Estimates, from a fitted model

Columns: ML-estimated modulus of compression [GPa]; ML-estimated melting temperature T_m [K]; ML-estimated formation enthalpy [eV/at.]; ML-estimated Debye temperature [K]
TlAg3O2: 40.2 826 -0.32 140
Cr1.76Ga0.2S3 (space group R-3): 82 1519 -0.9 393
Nb2As0.92Sn0.08C: 215 2419 -0.71 492
K2Ca10Cs2O17: 73 1681 -2.5 407
RbGe2H2BO7: 43.4 1014 -1.9 370
YbSi2Co: 124 1663 -0.66 341
SmH6Al3C6N6O3: 35.9 896 -0.8 385
KCa4(BN2)3: 82 1626 -1.2 489